ML-r2SCAN meta-GGA gives amorphous hafnium aluminum oxynitride (Al/(Hf+Al) = 0.47, N/(N+O) = 0.11) (remark: a learned potential made the glass) a static dielectric constant of 15.
ML-r2SCAN+rVV10 predicts that amorphous Si0.64Al0.24Zr0.12O1.88 (remark: a learned potential made the glass) has a Young's modulus of 76 GPa.